crystal & symmetry & theory & estimated VBM–CBM gap [eV] \\
\hline
trigonal BiAg$_3$SnS$_4$ & P3 & ML-r2SCAN+rVV10 & 0.97 \\
tetragonal FeCo$_2$Ge$_4$ & I4$_1$/a & ML-r2SCAN & 0.00 \\
Ta7Si5Sn6Se & P-4m2 & ML-r2SCAN & 0.00 \\
tetragonal Zr$_2$CrPt$_2$RhAl$_2$ & P$\bar{4}$m2 & ML-r2SCAN & 0.00 \\
cubic MgGa$_2$O$_2$ & Im$\bar{3}$m & ML-r2SCAN & 0.00 \\
monoclinic BaZnSbTe$_4$ & Pm & ML-r2SCAN+rVV10 & 0.00 \\
orthorhombic Sc$_5$Si$_2$Ni$_{18}$Ag$_3$ & Pmma & ML-r2SCAN & 0.00 \\
NiRuZn2 & Fm-3m & ML-r2SCAN & 0.00 \\